Learned estimates of DFT results:

Calculations on monoclinic Al5Mn2Li2Sr3 in C2/m with ML-r²SCAN yield a mean linear thermal expansion at 300 K of 18 ppm/K.
With ML-r²SCAN, we obtain for hexagonal Co6Si2B in P-62m an estimated band gap of 0.0 eV.
With ML-HSE, we obtain for trigonal Be2NaCs3Br8 in P-3m1 an estimated band gap of 5.8 eV.
Calculations on P on S's site in Li2MnSnS4 in Pna21 with ML-DD-RSH-CAM (remark: further charges may be stable) yield a transition level above valence band (0/-1) of 2.4 eV.